Rough figures, taken from calculations and perturbed at random

monoclinic HfO2 (P21/c), Ba on Hf's site next to Sn on Hf's site by approximate hybrid DFT (HSE06) (remark: the host may rearrange around Ba_Hf–Sn_Hf(0); the host may rearrange around Ba_Hf(0)) -> E_bind (neutral pair from neutral constituents, > 0 is attractive) 0.54 eV
elemental silicon, gold–gallium complex (Au_{Si}–Ga_{Si}) by approximate hybrid DFT (HSE06) (remark: at or just beyond a band edge in HSE06) -> (2+/+) CTL below the CBM 1.35 eV
zinc-blende GaP (F-43m), Zn on Ga's site next to a vacancy of Ga by approximate hybrid DFT (HSE06) (remark: Zn_Ga–v_Ga can rearrange into a lower defect; v_Ga can rearrange into a lower defect) -> E_bind ((Zn_{Ga}–V_{Ga})³⁻ from Zn_{Ga}⁻ + V_{Ga}²⁻, > 0 is attractive) -0.28 eV
zinc(II) oxide, copper at the zinc position (Cu_{Zn}) by approximate hybrid DFT (HSE06) -> (+/0) CTL above the VBM 0.69 eV
sinoite (disilicon dinitride oxide), nitrogen–hydrogen complex (N_{O}–H_{i}) by approximate hybrid DFT (HSE06) -> E_bind ((N_{O}–H_{i})⁰ from N_{O}⁻ + H_{i}⁺, > 0 is attractive) 3.03 eV
lithium metatantalate (R3c), nitrogen interstitial migration, rhombohedral, q = -3 by approximate DFT (r2SCAN) -> barrier to long-range migration in three dimensions 1.34 eV
YF3 (Pnma), Fe migration by the interstitial mechanism, orthorhombic, charge 0, unpaired electrons: 2 by approximate hybrid DFT (HSE06) (remark: The lowest form's or the saddle's largest moves, in the smaller cell and then in HSE06, add up to over 0.8 Å, so HSE06's value is less sure) -> Em along [0 1 0] 0.37 eV
zircon-type hafnium orthosilicate, phosphorus–hydrogen complex (P_{Si}–H_{i}) by approximate hybrid DFT (HSE06) (remark: some electrons of P_Si–H_i(-4) may be the host's own; the host may rearrange around P_Si–H_i(-6); some electrons of P_Si–H_i(-6) may be the host's own; P_Si–H_i(-6) may not be converged) -> (4−/6−) CTL above the VBM 6.94 eV
gallium(III) arsenide, carbon–nitrogen complex (C_{As}–N_{As}) by approximate hybrid DFT (HSE06) -> E_bind (neutral pair from neutral constituents, > 0 is attractive) -0.5 eV
monoclinic ZrO2 (P21/c), La on Zr's site next to La on Zr's site by approximate hybrid DFT (HSE06) (remark: the host may rearrange around La_Zr–La_Zr(+2); the host may rearrange around La_Zr–La_Zr(0)) -> (2+/0) CTL above the VBM 0.54 eV
rutile titania (P42/mnm), gallium–gallium complex (Ga_{Ti}–Ga_{Ti}) by approximate hybrid DFT (HSE06) (remark: sensitive to the host's soft mode; Ga_Ti–Ga_Ti can rearrange into a lower defect) -> E_bind (neutral pair from neutral constituents, > 0 is attractive) -0.17 eV
SiGe (F-43m), hydrogen interstitial migration, ordered zinc-blende, q = +1 by approximate hybrid DFT (HSE06) -> barrier to long-range migration in three dimensions 0.69 eV